Source of all values: a machine-learned model estimating the named method's output, not calculations or measurements. Some random noise has been added.

For H on P's site next to Pt on Ga's site in zinc-blende GaP (F-43m), we find the ML-estimated HSE06 hybrid DFT binding energy (positive if they attract) (between neutral defects) to be 1.3 eV.
We consider the ($\mathrm{Ta_{Si}}$ + $\mathrm{Ba_{Ge}}$) complex in zincblende Si$_{0.5}$Ge$_{0.5}$ (chemically ordered alloy), for which the ML-estimated HSE06 hybrid DFT binding energy (positive if they attract) (between neutral defects) is about 3.1 eV.
Using ML-estimated HSE06 hybrid DFT, we find that the binding energy (positive if they attract) (between neutral defects) for scandium in an interstitial position next to a vanadium dopant on a germanium site in zinc blende Si0.5Ge0.5 (modeled as an ordered alloy) is 1.5 eV.
Property: complex binding energy (neutral defects, energy cost of separating the pair); system: a defect pair of a Te-for-O substitution and a Na-for-Sn substitution (TeO–NaSn) in α-SnO; ML-estimated HSE06 hybrid DFT value: 0.26 eV.
ML-estimated r2SCAN meta-GGA | an extra Nb atom between lattice sites located at the SiGe (110)/molybdenum boundary (remark: an idealized interface) | segregation energy per dopant atom | about -2.8 eV
